Calculated results with some random noise added

HfZrO4 (Pc), Si_Hf-V_O complex, an ordered alloy | approximate HSE06 | E(-1/-2) − E_VBM: 5.17 eV
polar orthorhombic HfO2, Sr substituting for Hf directly beside one H atom in an interstitial position | approximate HSE06 (remark: the host may rearrange around Sr_Hf–H_i(+1)) | transition level above valence band (+1/-1): 0.75 eV
α-GaN, vacancy on the N sublattice and Ca occupying one Ga site on neighbouring sites | approximate HSE06 | thermodynamic charge transition level (+1/0) from the valence band: 0.43 eV
α-Al2O3, vacancy left by a missing O atom immediately neighbouring a vacancy on the Al sublattice | approximate HSE06 (remark: the host may rearrange around v_Al–v_O(+2)) | ε(+2/+1) above the valence band maximum: 0.76 eV
cubic diamond (C), V_C defect and Al on the C sublattice on neighbouring sites | approximate HSE06 | +1/0 level, VBM-referenced: 0.62 eV
monoclinic ZrO2, lanthanum on the zirconium site next to a Sr_Zr substitution | approximate HSE06 (remark: the host may rearrange around La_Zr–Sr_Zr(-1)) | transition level for -1/-3 relative to the VBM: 1.5 eV
hexagonal La2O3, F on O's site next to a vacancy of O | approximate HSE06 | transition level above valence band (+3/+2): 3.54 eV
alpha-quartz SiO2, substitutional Ge on the Si site paired with the Si vacancy at nearest-neighbour distance | approximate HSE06 (remark: Ge_Si–v_Si(-1) may not be converged; Ge_Si–v_Si(-2) can rearrange into a lower defect; Ge_Si–v_Si(-2) may not be converged; Ge_Si–v_Si can rearrange into a lower defect) | transition level above valence band (-1/-2): 4.73 eV